# Approximate values from a learned model

According to ML-r2SCAN with HSE06 band edges, C_i in antifluorite Be2C (in the growth regime where the defect forms most readily) (remark: further charges may be stable) has an energy of defect formation with the Fermi level at the gap centre of 6.8 eV.
According to ML-r2SCAN, the (0001) surface of Fe3NiSn2 (P321) has a surface energy of 1.0 J/m2.
At the ML-r2SCAN level, Al5MgAg6 (Immm) shows a formation energy per atom of 0.0 eV per atom.
According to ML-r2SCAN, BaMg2PdGa (I4mm) has a formation energy per atom of -0.4 eV per atom.
At the ML-r2SCAN level, the Sn_Cu–Cu_Sn double antisite in YCuSn (P63/mmc) (charge: 0) shows a swap energy ΔE_swap for two nearby atoms of 1.6 eV.
According to ML-r2SCAN+rVV10, a (0 0 1)-oriented LaCuTe2 surface (P-421m) (from the bulk band edges) has an E_vac − E_VBM of 5.0 eV.
At the ML-r2SCAN level, the ZrO2–Ti3Co interface (remark: a learned potential made the glass) shows an unrelaxed interfacial separation energy per unit area of 4.2 J/m2.
According to ML-r2SCAN with HSE06 band edges, Ag on Mg's site in CaMgGe2O6 (C2/c) (in the growth that favours it most) (remark: further charges may be stable) has an energy of defect formation with the Fermi level at the gap centre of 1.5 eV.